Estimates for ideal, clean interfaces

| formula | method | remark | result |
|---|---|---|---|
| tetragonal Hf₅Te₄(100) on A15 Nb₃Te(110) | estimated r²SCAN+rVV10 | - | interface separation energy 2.6 J m-2 |
| cubic TiN(100) on cubic Cu₃NbS₄(100) | estimated r²SCAN+rVV10 | this method failed a lab check: work of separation | interface separation energy 1 J m-2 |
| orthorhombic YSi(010) on cubic ThN(100) | estimated r²SCAN+rVV10 | - | interface separation energy 1.9 J m-2 |
| R-3c AlF3(10-14) on Pnma P2O5(100) | estimated r²SCAN+rVV10 | - | interface separation energy 0.9 J m-2 |
| orthorhombic W₂C(010) on CsCl-type PrHg(111) | estimated r²SCAN+rVV10 | - | interface separation energy 3.3 J m-2 |
| R-3m PtTe(0001) on R-3m CdCN2(01-12) | estimated r²SCAN+rVV10 | this method failed a lab check: work of separation | interface separation energy 0.5 J m-2 |
| hexagonal Ru(0001) on hexagonal Ti₅Si₃(0001) | estimated r²SCAN+rVV10 | - | interface separation energy 5.4 J m-2 |
| rhombohedral Ti₈C₅(0001) on cubic Si(111) | estimated r²SCAN+rVV10 | this method failed a lab check: work of separation | interface separation energy 4.1 J m-2 |
| rhombohedral Sr₂NI(101̄4) on hexagonal ZnO(112̄0) | estimated r²SCAN+rVV10 | - | interface separation energy 1.2 J m-2 |
| P63/mmc Mo2GaC(0001) on R-3m B6O(10-11) | estimated r²SCAN+rVV10 | this method failed a lab check: work of separation | interface separation energy 4.2 J m-2 |
| hexagonal V₂AlC(0001) on tetragonal ZrH₂(112) | estimated r²SCAN+rVV10 | - | interface separation energy 3 J m-2 |
| cubic Mo₃Si(100) on 4H-CdBr₂(0001) [4H polytype] | estimated r²SCAN+rVV10 | this method failed a lab check: work of separation | interface separation energy 0.6 J m-2 |
| orthorhombic Pd₂B(101) on cubic Ba₃SnO(110) | estimated r²SCAN+rVV10 | - | interface separation energy 1.5 J m-2 |
| hexagonal Ta₂GaC(0001) on orthorhombic MoO₃(100) | estimated r²SCAN+rVV10 | this method failed a lab check: work of separation | interface separation energy 3.4 J m-2 |
| trigonal Sc₂C(0001) on CrB-type NiB(010) | estimated r²SCAN+rVV10 | - | interface separation energy 3.7 J m-2 |
| P41212 Ti5Si4(100) on Immm Ti3B4(001) | estimated r²SCAN+rVV10 | - | interface separation energy 3.3 J m-2 |
| Pt(001) on NaCl(110) (rock salt structure) | estimated r²SCAN+rVV10 | this method failed a lab check: a work of adhesion's change between two substrates | work of interfacial separation per unit area 0.7 J m-2 |
| orthorhombic ThS₂(001) on orthorhombic GeS(100) | estimated r²SCAN+rVV10 | - | interface separation energy 0.4 J m-2 |
| tetragonal TaO₂(100) on cubic Rb₂Se(110) | estimated r²SCAN+rVV10 | this method failed a lab check: work of separation | interface separation energy 0.7 J m-2 |
| tetragonal TiAl₃(101) on orthorhombic Ti₆Ge₅(110) | estimated r²SCAN+rVV10 | - | interface separation energy 3.1 J m-2 |
| Pmmn Cu3Sn(001) on Pnma Ni2Ge(101) | estimated r²SCAN+rVV10 | - | interface separation energy 2.6 J m-2 |
| L12 ScRh₃(100) on β-Ta₂N(0001) | estimated r²SCAN+rVV10 | - | interface separation energy 6.6 J m-2 |
| orthorhombic Pd₃B(001) on cubic ZrRu(110) | estimated r²SCAN+rVV10 | - | interface separation energy 4.1 J m-2 |
| fcc Co(111) on cubic NaF(100) | estimated r²SCAN+rVV10 | this method failed a lab check: work of separation | interface separation energy 0.4 J m-2 |
| hexagonal TaS₂(0001) on orthorhombic Bi₂TeO₆(010) | estimated r²SCAN+rVV10 | this method failed a lab check: work of separation | interface separation energy 0.4 J m-2 |
| rhombohedral PdCoO₂(011̄5) on rhombohedral ZnPtF₆(011̄2) | estimated r²SCAN+rVV10 | this method failed a lab check: work of separation | interface separation energy 1.2 J m-2 |
| Fdd2 Ag2O3(010) on R-3m MgB9N(10-11) | estimated r²SCAN+rVV10 | - | interface separation energy 6.7 J m-2 |
| V(110) on B-ended YB2(0001) (aluminium diboride structure) | estimated r²SCAN+rVV10 | this method has passed no lab check, and failed one on pairs that react | work of interfacial separation per unit area 7 J m-2 |
| tetragonal Pd₄S(100) on monoclinic TiS₃(001) | estimated r²SCAN+rVV10 | this method failed a lab check: work of separation | interface separation energy 1.3 J m-2 |
| orthorhombic Sr₃Sn₂O₇(100) on tetragonal PrSF(001) | estimated r²SCAN+rVV10 | - | interface separation energy 0.9 J m-2 |
| P63/mmc YCuO2(11-20) on P63mc ZnO(10-10) | estimated r²SCAN+rVV10 | - | interface separation energy 1.5 J m-2 |
| hexagonal Sm(0001) on orthorhombic PtGe(001) | estimated r²SCAN+rVV10 | - | interface separation energy 3.2 J m-2 |